Estimates for ideal, clean interfaces

At the ML-predicted r2SCAN+rVV10 level, CdSe(10-10) (P63mc)/BaMg2Bi2(0001) (P-3m1) shows a work of separation of 0.71 J/m². According to ML-predicted r2SCAN+rVV10, ZnWO4(010) (P2/c)/Ag2SiO3(010) (P212121) has a work of separation of 0.82 J/m². According to ML-predicted r2SCAN+rVV10, P4/nmm BiOBr(001) on P-31m SrSb2O6(10-12) has a work of separation of 0.31 J/m². According to ML-predicted r2SCAN+rVV10, DyH2(111) (Fm-3m)/Ir(110) (Fm-3m) has a work of separation of 3.77 J/m².